This document contains no calculations or measurements, only machine-learned estimates of what each named method would give. Some random noise has been added.

[surrogate r2SCAN+rVV10] The separation energy per unit area (after relaxation, impurity kept on the side that minimizes the energy) for YF<sub>3</sub> (010) coated with TiN (001), with O at 12.7 atoms per nm² at the boundary (remark: this method failed a lab check: a work of adhesion's change between two substrates) is 0.4 J m-2.
With exchange and correlation described by surrogate DFT (r2SCAN), the bulk-to-interface transfer energy (dopant energy at the best interface site minus that in the semiconductor) for vanadium at an interstitial site at the interface of Sn on Ge (111) (remark: an idealized interface) is about -2.37 eV.
Estimated pair binding energy for neutral pair from neutral constituents (positive means attraction) for the Co-Pd pair (Co_i–Pd_i) in α-SnO (surrogate hybrid DFT (HSE06)): about 1.0 eV.
The value we adopt for the surrogate hybrid DFT (HSE06) binding energy of the complex for neutral pair from neutral constituents (energy cost of separating the pair) of the (V_Ga + P_Ga) complex in cubic GaAs is 1.9 eV.
The surrogate DFT (r2SCAN) number for the interfacial segregation energy of Zr<sub>5</sub>Ge<sub>3</sub> (Mn5Si3 type) on Si (110) with As at a site normally held by Si at the interface (remark: an idealized interface) is -1.36 eV.
Density functional theory with surrogate hybrid DFT (HSE06) puts the association energy (neutral defects, isolated defects minus complex) for a F interstitial complexed with a substitutional C impurity at the O site in cuprite Cu2O at 0.7 eV.
Next is Pt at an interstitial site located at the Si (111)/Os boundary (remark: an idealized interface), where surrogate DFT (r2SCAN) puts the interface segregation energy at -1.4 eV.
Next is substitutional P on the Si site neighboring substitutional Re on the Si site in zinc-blende SiGe (F-43m, No. 216, long-range-ordered alloy), where surrogate hybrid DFT (HSE06) puts the binding energy (positive if they attract) (between neutral defects) at about 1.34 eV.
Going by surrogate r2SCAN+rVV10, the work of adhesion (energy per area to part the interface into relaxed surfaces, leaving the impurity where the energy is lower) for the Pd (111)/tetragonal zirconia-type ZrO<sub>2</sub> (101) junction incorporating 11.0 atoms/nm² of B (remark: this method failed a lab check: a work of adhesion's change between two substrates) should be about 2.0 J m-2.
Our surrogate r2SCAN+rVV10 estimate of the work of separation after relaxation for Al<sub>3</sub>Sc (111) on YOF (0001) with 3.5e14 C atoms per square centimetre between them (remark: this method failed a lab check: a work of adhesion's change between two substrates) is about 0.6 J m-2.
The surrogate hybrid DFT (HSE06) value of the binding energy (positive if they attract) (between neutral defects) for Na on Si's site next to interstitial C in 4H-SiC (P63mc) is 1.9 eV.
Going by surrogate DFT (r2SCAN), the energy of segregation (dopant at the optimal interface site minus dopant in the semiconductor) for substitutional Mg placed at the Sn-on-Ge (111) interface (remark: an idealized interface) should be about -1.0 eV.
